Calculated results with some random noise added

- wurtzite GaN (space group P63mc), nearest-neighbour configuration of Mn occupying one Ga site and the Li_Ga substitutional defect: approximate HSE06 transition level below conduction band (+1/0) 2.64 eV